orthorhombic SrNi2Cd (#51) by ML-r²SCAN -> plasma frequency 3.67 eV
tetragonal YGaPSe6 (#111) by ML-r²SCAN -> shear modulus 10.1 GPa
NaSmSe2 (R-3m), Zr on Sm's site by ML-DD-RSH-CAM (remark: further charges may be stable; 4f levels left out) -> transition level above valence band (+1/0) 2.47 eV
trigonal Ti10Si7 (10-13) (#162) by ML-r²SCAN -> surface energy 2.16 J/m²
tetragonal Mg5O3 (#139) by ML-HSE06 -> estimated band gap 0.00 eV
triclinic V3CrIn6Ga2Ni11 (#1) by ML-r²SCAN -> bulk modulus 143 GPa
monoclinic K8Pb3MgCl16 (#12) by ML-r2SCAN+rVV10 -> energy of formation -2.00 eV per atom
tetragonal AgBe2GaS4 (101) (#121), from the bulk band edges by ML-r²SCAN -> ionization potential 6.06 eV